Learned estimates of DFT results for real and hypothetical materials (not simulated directly)

crystal, symmetry, theory, result
HfZn2Ga, P4/mmm, ML-r2SCAN, ωp 5.46 eV
Be3NiPd4Pt7, "Immm, No. 71", ML-r2SCAN, ωp 4.40 eV
Rh6ScV, "Immm, No. 71", ML-r2SCAN, ωp 4.83 eV
PbPdYb, "P-62m, No. 189", ML-r2SCAN, ωp 2.88 eV
La3Se4Y, "C2/m, No. 12", ML-r2SCAN, ωp 4.91 eV
As6Sc3SrY2, "C2/m, No. 12", ML-r2SCAN+rVV10, ωp 2.83 eV
AuCr4V5, "P4/mmm, No. 123", ML-r2SCAN, ωp 3.62 eV
Nb2Ni9Y, "R-3m, No. 166", ML-r2SCAN, ωp 2.48 eV
FeMn4Sb, "Pmmm, No. 47", "ML-r2SCAN, from the Fermi surface", average plasma frequency 2.97 eV
AuCuZn2, "I4/mmm, No. 139", ML-r2SCAN, ωp 8.82 eV
CHfN3V3, "Pm-3m, No. 221", ML-r2SCAN, ωp 4.41 eV
CoNi3Pd2Te8, "R3m, No. 160", ML-r2SCAN, ωp 3.42 eV
Al2FeLaZn, "P-3m1, No. 164", ML-r2SCAN, ωp 2.13 eV
Sr6Sc2CoSi2Bi10, Pm, ML-r2SCAN+rVV10, ωp 2.50 eV
Au4FeMn, "R-3m, No. 166", ML-r2SCAN, ωp 5.37 eV
BaSrAs3P3, Fmmm, ML-r2SCAN+rVV10, ωp 2.02 eV
Al6MnTi, "P4/mmm, No. 123", ML-r2SCAN, ωp 3.31 eV
La3SbAs2, P-3m1, ML-r2SCAN+rVV10, ωp 0.94 eV
Ir5MnMoRu, "Amm2, No. 38", ML-r2SCAN, ωp 3.77 eV
La3Sc2FeGe2Mo3, R3m, ML-r2SCAN, ωp 2.05 eV
OsSb6Sc2, "Pbam, No. 55", ML-r2SCAN, ωp 2.01 eV
AlGa2P, "R-3m, No. 166", ML-r2SCAN, ωp 6.94 eV
Ga5InSc2, "R3, No. 146", ML-r2SCAN, ωp 4.78 eV
CuIrMg3SiY3, "P-6, No. 174", ML-r2SCAN, ωp 3.14 eV
Nb4Zn, "I4/m, No. 87", ML-r2SCAN, ωp 4.75 eV
SrMgAu, Immm, ML-r2SCAN, ωp 4.43 eV
As4Mn6Sc, "P-6m2, No. 187", ML-r2SCAN, ωp 1.83 eV
As7Cu9Mn3Pt2, "P-6, No. 174", ML-r2SCAN, ωp 2.38 eV
Al6Ga23Ir6Sr3Zn4, "Cmcm, No. 63", ML-r2SCAN, ωp 2.61 eV
Sr3Fe3Si6Pd2Rh, P-3m1, ML-r2SCAN, ωp 2.50 eV
CaPd5Yb, "P4/mmm, No. 123", ML-r2SCAN, ωp 3.62 eV
Ba2Ir3Mn, "P63/mmc, No. 194", ML-r2SCAN, ωp 2.92 eV